# Output of a DFT surrogate for possibly hypothetical materials (not first-principles results)

When KScPb5Se2O16 [#23] is calculated with ML-r2SCAN+rVV10, the directionally averaged lattice thermal conductivity κ_l at 300 K for a monoisotopic composition (Peierls–Boltzmann equation, r2SCAN) is 0.87 W m⁻¹ K⁻¹. We ran ML-DFT-r2SCAN on Sr and Ir on each other's sites in Sr5Ir3O12 [P-62m] (charge: 0) and found that its formation energy of a close antisite pair is 4.10 eV. We ran ML-r2SCAN+rVV10 with HSE06 band edges on a P4/nmm BaZrN2(001)/P-4m2 AlInAs2(001) [zincblende (100)] heterostructure and found that its VBM of BaZrN2 relative to AlInAs2 is -0.34 eV. When a (110)-oriented Ta16Ni3Si4 surface [#89] is calculated with ML-DFT-r2SCAN, the work function φ is 4.06 eV.